Estimated by a model fitted to DFT

film of Hf5Ge3(10-10) on AlAs(100) by ML-r²SCAN+rVV10 (remark: this method failed a lab check: work of separation) -> W_sep 2.72 J/m^2